# Predictions of a model fitted to DFT for possibly hypothetical materials (not calculations)

ML-RPBE predicts that a hexagonal Hf₃S₄(101̄0) slab in P6₃/m, no. 176 has an adsorption energy of N by RPBE of -2.2 eV.
ML-DFT (r2SCAN) gives a neutral O vacancy in Cs2HfMoO6 in Pc (O-rich) a formation energy of 4.2 eV.
ML-DFT (r2SCAN) predicts that tetragonal Ir₆NiRh in P4/mmm, no. 123 has a plasma frequency of 6.0 eV.
ML-DFT (r2SCAN) gives non-crystalline Sc₀.₇₄W₀.₂₁Co₀.₀₅ (remark: a learned potential made the glass; the modulus is about 15% above a fully relaxed glass's) a Young's modulus of 62 GPa.
ML-DFT (r2SCAN) gives orthorhombic HfSn₂ in Cmcm, no. 63 a bulk modulus of 92 GPa.
ML-r²SCAN+rVV10 predicts that monolayer arsenene in contact with Pt₃Sn (111) has a unrelaxed work of separation of 1.5 J/m².
ML-r²SCAN+rVV10 predicts that a tetragonal Cu₃ZnTe₄(105) slab in I4̄2m, no. 121 has a surface energy of 0.5 J/m2.
ML-r²SCAN on a learned potential's paths gives Cuᵢ diffusion in tetragonal Cu₉GaAl₂ in P4/mmm, no. 123 (path: the easiest) a migration barrier of 0.1 eV.
ML-DD-RSH-CAM predicts that a Te vacancy defect in cubic CaZn₃Te₄ in P4̄3m, no. 215 (remark: further charges may be stable) has a transition level above valence band (0/-1) of 2.2 eV.
ML-DFT (r2SCAN) predicts that the BAs (001)–WSi₂ interface has an interface energy of 1.9 J/m².
ML-hybrid DFT (HSE06) gives hexagonal VNi₅Ge₃ in P6₃/mcm, no. 193 an estimated band gap of 0.0 eV.
ML-DD-RSH-CAM with spin-orbit coupling predicts that RbLiHfGeS5 in P21 has an estimated band gap of 3.5 eV.
ML-hybrid DFT (HSE06) predicts that the (401̄) surface of monoclinic strontium gallium tantalate (Sr₂GaTaO₆) in C2/m, no. 12 (from the bulk band edges) has an ionization energy of 6.8 eV.
ML-DFT (r2SCAN) gives the GaAs (110)–TiGa₃ interface an interface energy of 1.1 J/m².
ML-DFT (r2SCAN) predicts that trigonal Sc₃C₂ in P3̄m1, no. 164 has a bulk modulus of 92 GPa.
ML-DFT (r2SCAN) gives Nb in Pt at 850 K a free energy of segregation to grain boundaries of 0.0 eV.
ML-r²SCAN with HSE06 band edges predicts that the ZnTe (110)–TiRh₃ interface (remark: this method failed a lab check) has an electron barrier of 1.1 eV.
ML-hybrid DFT (HSE06) predicts that CrCdO3 in R-3 has an estimated band gap of 1.8 eV.
ML-r²SCAN+rVV10 predicts that amorphous Zr49Co44La7 oxynitride with 58% N (remark: a learned potential made the glass) has a density of 5.8 g/cm³.
ML-r²SCAN+rVV10 predicts that orthorhombic CsCoYS₃ in Cmcm, no. 63 has an estimated band gap of 1.1 eV.
ML-r²SCAN+rVV10 gives Pa-3 MgTe2(110) on Fm-3m MnS(100) (remark: this method failed a lab check) a work of separation of 0.4 J/m².
ML-HSE06 with spin–orbit coupling predicts that the Al₀.₅₆₂₅Ga₀.₄₃₇₅N/Mg₀.₁₈₇₅Zn₀.₈₁₂₅O interface, (0001) orientation, at the in-plane lattice constant of GaN (remark: this method failed a lab check) has a hole barrier from the first layer into the second of -0.3 eV.
ML-DFT (r2SCAN) gives a neutral O vacancy defect in monoclinic MnCsO₂ in P2₁/m, no. 11 (O-rich) a formation energy of 4.0 eV.
ML-r²SCAN with HSE06 band edges gives MoRh3 on BAs(110) (remark: this method failed a lab check) an electron barrier of 1.5 eV.